crystal; symmetry; method; remark; result
amorphous SiO₂/HfO₂ with a mixed-oxide dipole layer (50% In, 50% Nd); -; ML-r²SCAN; "a learned potential made the glass; this method failed a lab check; the HfO2 is largely crystalline"; ΔVt -0.383 V
Al3 Mo7 N12; P312; ML-r²SCAN; -; formation energy from the elements -0.86 eV atom⁻¹